Estimates from a network trained on simulations.

ML-r²SCAN run on Y4ScPd5 in P4/mmm, #123 finished: ΔEf = -0.9 eV atom⁻¹
ML-r²SCAN run on (10-12) ThC surface in P6_3/mmc, #194 finished: work function Φ = 2.7 eV
ML-r²SCAN, quasi-harmonic to first order run on NiNa in P4/mmm finished: direction-averaged linear expansion coefficient αL(300 K) computed with the r2SCAN functional = 25 ppm/°C
ML-r²SCAN run on Ba4Sr3Zn3FeGe2Pd in I-4m2, #119 finished: predicted Eg = 0.0 eV
ML-r²SCAN+rVV10 with HSE06 band edges run on MgCu2-type YNi2 (110)/cubic GaSb (110) interface, coincidence cell 2 (remark: this method failed a lab check) finished: Ec − EF at the interface = 0.5 eV
ML-r²SCAN run on CaGeAsP in I2_12_12_1, #24, Ca–Ge antisite pair, charge: 0 finished: total energy change on exchanging the positions of two nearby atoms = 2.6 eV
ML-r²SCAN+U run on Sr2Fe2Sn4O13 in C2/m, #12 finished: effective hole mass = 6 m_0
ML-r²SCAN+D3 run on amorphous S36Ga39As25 (remark: a learned potential made the glass) finished: predicted band gap excluding tail states = 2.0 eV
ML-r²SCAN run on PrGa2Si2 in I4/mmm, (102) surface finished: work function Φ = 3.8 eV
ML-r²SCAN run on ReOs3Ir3 in P63/m finished: predicted Eg = 0.0 eV
ML-r²SCANh run on Ti15GeS4O28 in P1, #1 finished: predicted Eg = 2.2 eV
ML-r²SCAN run on Ti2NbMn in P4/mmm, #123 finished: shear elastic modulus = 42 GPa